# Neural-network predictions for known or invented materials (not simulated directly)

[ML-r2SCAN+rVV10] HfGeTe6 in C2/m, neutral Te vacancy, tellurium-rich environment: defect formation energy = 0.85 eV
[ML-r2SCAN+rVV10] Cd6Sb2Te3 in I-4m2, neutral Te vacancy, tellurium-rich environment: defect formation energy = 2.53 eV